According to ML-DFT-r2SCAN, the (001) surface of ThIr2Ge2 (space group P21/c) has a specific surface energy of 1.5 J/m^2.
According to ML-DFT-r2SCAN, the (0001) surface of GaHf₂Se (space group P6₃/mmc, #194) has a specific surface energy of 1.2 J/m^2.